According to ML-r2SCAN+rVV10 with HSE06 band edges, antimony-site praseodymium in S1 Sb2 Te2 (space group R-3m) (in the growth that favours it most) (remark: further charges may be stable) has a defect formation energy with EF halfway between the VBM and CBM of 0.7 eV.
According to ML-r2SCAN with HSE06 band edges, a calcium vacancy defect in Al4 Ca6 O15 Y2 (space group C2) (in the growth that favours it most) (remark: further charges may be stable) has a defect formation energy with EF halfway between the VBM and CBM of 0.4 eV.
According to ML-r2SCAN with HSE06 band edges, fluorine-site phosphorus in F1 O3 Ta1 Zn1 (space group P-1) (in the growth that favours it most) (remark: further charges may be stable) has a defect formation energy with EF halfway between the VBM and CBM of 3.0 eV.
According to ML-r2SCAN+rVV10 with HSE06 band edges, sulfur-site carbon in Hf1 S3 (space group Cmcm) (in the growth that favours it most) (remark: further charges may be stable) has a defect formation energy with EF halfway between the VBM and CBM of 3.5 eV.
At the ML-r2SCAN+rVV10 with HSE06 band edges level, tungsten-site rhenium in S1 Se1 W1 (space group P-6m2) (in the growth that favours it most) (remark: further charges may be stable) shows a defect formation energy with EF halfway between the VBM and CBM of 0.4 eV.
At the ML-r2SCAN with HSE06 band edges level, lanthanum-site praseodymium in In1 La1 O4 Sr1 (space group Pca2_1) (in the growth that favours it most) (remark: further charges may be stable) shows a defect formation energy with EF halfway between the VBM and CBM of 0.0 eV.
At the ML-r2SCAN with HSE06 band edges level, Se vacancy in KH3Se2O6 (space group Pbcn) (in the growth that favours it most) (remark: further charges may be stable) shows a defect formation energy with EF halfway between the VBM and CBM of 2.8 eV.
According to ML-r2SCAN with HSE06 band edges, sulfur-site nitrogen in Bi1 Rh1 S1 (space group P2_13) (in the growth that favours it most) (remark: further charges may be stable) has a defect formation energy with EF halfway between the VBM and CBM of 3.5 eV.
According to an ML model of the study of a defect (r2SCAN+rVV10, against HSE06's band edges, with one trapped carrier's self-interaction removed), a beryllium interstitial defect in Cd1 Mg2 S2 Se1 (space group Cmc2_1) (remark: further charges may be stable) has a defect formation energy at mid-gap under the most favorable growth conditions of 1.5 eV.
According to ML-r2SCAN with HSE06 band edges, silicon-site aluminum in gittinsite (CaZrSi2O7) (in the growth that favours it most) (remark: further charges may be stable) has a defect formation energy with EF halfway between the VBM and CBM of 0.2 eV.
According to an ML model of the study of a defect (r2SCAN, against HSE06's band edges), manganese-site cobalt in Ba3 Mn4 O16 Ra3 (space group P-4m2) (remark: further charges may be stable) has a defect formation energy at mid-gap under the most favorable growth conditions of 0.9 eV.
According to ML-r2SCAN+rVV10 with HSE06 band edges, beryllium-site silver in Be1 Sb2 Sn1 (space group I-42d) (in the growth that favours it most) (remark: further charges may be stable) has a defect formation energy with EF halfway between the VBM and CBM of 0.6 eV.
At the ML-r2SCAN with HSE06 band edges level, silicon-site manganese in Ba2 O4 Si1 (space group Pnma) (in the growth that favours it most) (remark: further charges may be stable) shows a defect formation energy with EF halfway between the VBM and CBM of 0.2 eV.
At the ML-r2SCAN+rVV10 with HSE06 band edges level, a nickel-on-gadolinium antisite in Al2 Gd3 Ni1 S9 Tl1 (space group P-1) (in the growth that favours it most) (remark: further charges may be stable) shows a defect formation energy with EF halfway between the VBM and CBM of 1.1 eV.
At the ML-r2SCAN with HSE06 band edges level, a phosphorus-on-aluminum antisite in Al1 Ga2 P3 (space group P-4m2) (in the growth that favours it most) (remark: further charges may be stable) shows a defect formation energy with EF halfway between the VBM and CBM of 1.8 eV.
At the ML-r2SCAN+rVV10 with HSE06 band edges level, a native cadmium interstitial in Cd3 Mg1 Te4 (space group P-43m) (in the growth that favours it most) (remark: further charges may be stable) shows a defect formation energy with EF halfway between the VBM and CBM of 1.2 eV.